Properties predicted by machine learning for known or invented materials (not simulated directly):

[ML-r2SCAN with hybrid band edges] a-Sc0.8Y0.2O1.5 in contact with GaN (remark: a learned potential made the glass; this method failed a lab check): electron barrier = 1.6 eV
[ML-r2SCAN+U] Sm2VO5 [Pnma], (001) surface: surface energy = 1.1 J/m2
[ML-DFT-r2SCAN] Mg3BN3 [Pmn21]: mean linear thermal expansion at 300 K = 8 ppm/K
[ML-r2SCAN+rVV10] interface between Sc(0001) and rock salt-type ZrN(110) (remark: this method failed a lab check): work of separation = 3.8 J/m²
[ML-r2SCAN+rVV10] δ-NbN(100) grown on orthorhombic ZrGe2(001) (remark: this method failed a lab check): work of separation = 1.7 J/m²
[ML-r2SCAN+rVV10 with HSE06 band edges] MgHgZn2Se4 [I-42m], Cu on Hg's site (remark: further charges may be stable): transition level above valence band (0/-1) = 0.9 eV
[ML-HSE06 + spin-orbit coupling] AlGaAs (Al fraction 0.8125)/InGaAs (In fraction 0.4375) heterojunction, (001) orientation, at the in-plane lattice constant of In0.0625Ga0.9375As (remark: this method failed a lab check): hole barrier from the first layer into the second = -0.6 eV
[ML-r2SCAN+rVV10] Br8 K3 Rb3 Sr1 [No. 166]: electron effective mass = 0.4 m_e
[ML-r2SCAN+U] Fe1 Ni2 P2 S8 [No. 2]: hole mass = 5 m_e
[ML-DFT-r2SCAN] B15 Be1 Cr16 (120) surface [No. 38]: surface energy = 3.1 J/m2
[ML-DFT-r2SCAN] scheelite-type holmium(III) arsenate (remark: without LO-TO splitting): highest zone-center phonon = 833 cm-1
[ML-DFT-HSE06] Y3ScO6 [R-3], S on O's site (remark: further charges may be stable): transition level above valence band (0/-1) = 5.7 eV
[ML-r2SCAN+rVV10] cubic CdS(100) grown on cubic CaO(100) (remark: this method failed a lab check): work of separation = 0.7 J/m²
[ML-r2SCAN+rVV10 and HSE06] Br2 Cu1 H4 O4 Sn2 [No. 99]: electronic permittivity = 4.1
[ML-DFT-r2SCAN] Ag2 Mn1 Zn1 [No. 123]: plasma frequency = 6.0 eV
[ML-r2SCAN with HSE06 band edges] K1 La1 Li1 Nb1 O5 [No. 129], O-site Cl, at the chemical potential limit most favorable to the defect (remark: further charges may be stable): formation energy with Fermi level in mid gap = 0.7 eV
[ML-DFT-HSE06] Be1 O4 Ra1 Si1 [No. 8]: formation energy = -3.0 eV/atom
[ML-DFT-r2SCAN] cadmium in copper at 650 K: free energy of segregation to grain boundaries = -0.5 eV
[ML-r2SCAN+rVV10] Ru(10-10)–monolayer arsenene interface: unrelaxed work of separation = 3.6 J/m²
[ML-DFT-HSE06] Ga38 N39 Nb1 [No. 8]: predicted band gap = 1.1 eV
[ML-DFT-r2SCAN] Ru2Si/In2AsP(001) interface: interface energy = 0.9 J/m²
[ML-DFT-r2SCAN] Y1 Zr2 [No. 191]: bulk modulus = 71 GPa
[ML-DFT-r2SCAN] Ce1 Si1 Sn1 [No. 186]: predicted band gap = 0.0 eV
[ML-r2SCAN+rVV10] amorphous Si66N20H14 at 2.537 g/cm³ (remark: a learned potential made the glass): formation energy = -0.2 eV/atom